This document contains no calculations or measurements, only machine-learned estimates of what each named method would give. Some random noise has been added.

Here the relaxed work of separation for the hafnium(0001)/palladium silicide (11$\bar{2}$1) interface after the addition of a sheet density of 1.0e15 B atoms per cm² (remark: this method has passed no lab check, and failed one on pairs that react) is given by ML-estimated r2SCAN+rVV10 as about 3.15 J/m2.
The relaxed work of separation (impurity left on the energetically preferred surface) that ML-estimated r2SCAN assigns to a film of ruthenium aluminide (110) on niobium monoboride (111) with 4.9e14 C atoms per square centimetre at the interface (remark: not checked against measurements) is about 3.6 J/m2.
Checked the ML-estimated HSE06 pair binding energy for neutral pair from neutral constituents (positive if bound) for Cu on Si's site next to interstitial Hf in zinc-blende SiGe (F-43m, an ordered alloy) and got 2.4 eV.
For reference, the ML-estimated r2SCAN best-site segregation energy for Sn on the Si sublattice at the interface of scandium monosilicide (CrB type) on SiGe(001) (remark: an idealized interface) is -0.2 eV.
For As on N's site next to Na on Si's site in beta-Si3N4 (P63/m), ML-estimated HSE06 gives the binding energy (positive if they attract) (between neutral defects) as 5.28 eV.
For the binding energy E$_b$ (isolated defects minus complex) for neutral pair from neutral constituents of a defect pair of Ti substituting for In and Pt substituting for In in InGaZnO$_4$ (#10, ordered alloy phase), ML-estimated HSE06 yields about 0.3 eV.
